{"compound": "VB2/AlGaN2(000-1) metal-semiconductor junction", "method": "ML-r²SCAN with HSE06 band edges", "remark": "this method failed a lab check", "n-type Schottky barrier [eV]": 1.6}
{"compound": "Ti2GaC(0001)/Li2S(111)", "method": "ML-r²SCAN+rVV10 with HSE06 band edges", "remark": "this method failed a lab check", "n-type Schottky barrier [eV]": 0.4}
{"compound": "BiAlF6", "space_group": "R-3", "method": "ML-DFT-HSE06", "optical dielectric constant": 2.3}
{"compound": "VGe2/β-Ga2O3(100) metal-semiconductor junction", "method": "ML-r²SCAN with HSE06 band edges", "remark": "this method failed a lab check", "n-type Schottky barrier [eV]": 0.6}
{"compound": "Ge4As2Te7(0001)/Li2Se(111)", "method": "ML-r²SCAN+rVV10 with HSE06 band edges", "valence band step from the substrate to the film [eV]": 0.6}
{"compound": "YAu4Si2", "space_group": "Cmmm", "system": "(010) surface", "method": "ML-DFT-r2SCAN", "E_surf [J m-2]": 0.9}
{"compound": "a-Nb0.8Sr0.2O1.6N0.4/MoS2 monolayer", "method": "ML-r²SCAN with hybrid band edges", "remark": "a learned potential made the glass; this method failed a lab check", "conduction band offset (CBO, barrier for electrons) [eV]": 0.9}
{"compound": "LiGeNbO5", "space_group": "P2_1/c", "method": "ML-DFT-r2SCAN", "CBM effective mass [m₀]": 1.7}
{"compound": "KCl(100) on top of cubic TaN(100)", "method": "ML-r²SCAN+rVV10", "remark": "this method failed a lab check", "work of separation per unit area [J m-2]": 0.4}
{"compound": "SrZnP14", "space_group": "Pnma", "system": "(101) surface", "method": "ML-DFT-r2SCAN", "E_surf [J m-2]": 0.4}
{"compound": "CaAl2Bi2", "space_group": "C2/m", "method": "ML-DFT-r2SCAN", "formation energy [eV/atom]": -0.3}
{"compound": "TiN(100)/AlInAs2(100) [zincblende (110)]", "method": "ML-r²SCAN+rVV10 with HSE06 band edges", "remark": "this method failed a lab check", "n-type Schottky barrier [eV]": 0.7}
{"compound": "MoRh3/3C-SiC(001) metal-semiconductor junction", "method": "ML-r²SCAN with HSE06 band edges", "remark": "this method failed a lab check", "n-type Schottky barrier [eV]": 0.8}
{"compound": "Y2PaCa3Al3", "space_group": "Amm2", "system": "(010) surface", "method": "ML-r²SCAN+rVV10", "work function φ [eV]": 3.0}
{"compound": "glassy Si0.75B0.25ON0.59", "method": "ML-r²SCAN+rVV10", "remark": "a learned potential made the glass", "ρ [g/cc]": 2.4}
{"compound": "ReFe3Al6Si2", "space_group": "P3m1", "method": "ML-DFT-r2SCAN", "predicted band gap E_g [eV]": 0.0}